Wherever a method is named below, the value is a machine-learned estimate of what it would give, not a calculation or measurement. Some random noise has been added.

Density functional theory with ML-estimated DFT-HSE06 puts the binding energy of the added interstitial for the Co_i defect held at a complex of one vacancy and three Sb on adjoining lattice sites in diamond-cubic Ge (remark: all defects neutral) at 2.5 eV.
With ML-estimated DFT-HSE06, the neutral-interstitial binding energy for Cl at an interstitial site bound to a vacancy decorated with two P on adjacent substitutional sites in diamond-cubic germanium (Fd-3m) is 3.35 eV.
The value we adopt for the ML-estimated DFT-r2SCAN interfacial segregation energy of N occupying one Si site at the boundary between Si(001) and a film of a-Ga0.9Al0.1O1.5 (remark: an idealized interface; a learned potential made the glass) is -1.8 eV.
With exchange and correlation described by ML-estimated r2SCAN+rVV10, the interfacial work of separation (both surfaces relaxed, impurity retained by the one that binds it more strongly) for the TiN(001)/Mo-ended Mo2B(001) (CuAl2 type) interface with N at 3.3 atoms per nm² (remark: this method has passed no lab check, and failed one on pairs that react) is 1.7 J/m2.
For reference, the ML-estimated DFT-HSE06 Eb for neutral pair from neutral constituents (energy cost of separating the pair) for a defect pair of silicon-site cobalt and carbon-site bismuth in zinc-blende silicon carbide is 3.31 eV.
In this work, the pairing energy (neutral pair from neutral constituents, energy cost of separating the pair) for a B–Cl defect pair (BSn–ClO) in tetragonal stannous oxide at the ML-estimated DFT-HSE06 level is -1.1 eV.
Turning to the (Zn_Ga + Li_In) complex in CuAu-I ordered In0.5Ga0.5As (ordered alloy phase), the ML-estimated DFT-HSE06 binding energy (positive means attraction) for neutral pair from neutral constituents amounts to about 0.3 eV.
The ML-estimated DFT-HSE06 complex binding energy for neutral defects (isolated defects minus complex) for the Bi–Sb complex (Bi_Mg–Sb_O) in magnesium oxide (MgO) is 4.24 eV.
The ML-estimated DFT-r2SCAN number for the segregation energy (dopant energy at the best interface site minus that inside the semiconductor) of the Pt3Ga/Si(001) heterointerface hosting a single Ti interstitial (remark: an idealized interface) is -2.5 eV.
With the ML-estimated r2SCAN+rVV10 functional, the relaxed separation work for the Ag(001)/Si-ended V3Si(111) (A15 type) boundary decorated with 0.86 ML of B (remark: this method has passed no lab check, and failed one on pairs that react) works out to 1.9 J/m2.
At the ML-estimated DFT-r2SCAN level, the solute segregation energy (energy with the dopant at its preferred interface site less that with it in the semiconductor) for substitutional Bi at the interface between V (bcc) and SiGe(110) (remark: an idealized interface) is -0.8 eV.
Density functional theory with ML-estimated DFT-r2SCAN puts the best-site segregation energy (interface minus semiconductor interior) for one Be atom in place of a host Si atom placed at the YSb (rock salt)-on-Si(001) interface (remark: an idealized interface) at -1.7 eV.
